The numbers that follow are not calculations or measurements: all are machine-learned estimates of what the specified method would give. Some random noise has been added.

ML-predicted HSE06 puts the neutral-pair binding energy (positive when the pair is more stable than its separate neutral parts) for O at an interstitial site with substitutional Fe as its nearest neighbour in Si at 0.2 eV.
ML-predicted HSE06 interstitial binding energy (relative to the existing neutral cluster and a distant neutral interstitial, positive if bound) for Si containing Pt at an interstitial site attached to a vacancy whose nearest neighbours include three S: 1.7 eV.
Using ML-predicted HSE06, we find that the binding energy for the first-neighbour pair formed by an interstitial vanadium atom and the Co_Si substitutional defect in SiGe, ordered as zinc blende (the real alloy is random) (remark: all defects neutral) is about 2.3 eV.
Question: For the nearest-neighbour pair of an interstitial Hf atom and substitutional Sn on the Si site in SiGe, what is the neutral binding energy (referenced to the two isolated neutral defects, positive if pairing is favoured) in ML-predicted HSE06? Answer: about 0.2 eV.
At the ML-predicted HSE06 level, the interstitial trapping energy (energy before capture minus energy after, neutral charge states throughout) for C at an interstitial site held at a single Zn2V defect in germanium is 4.1 eV.
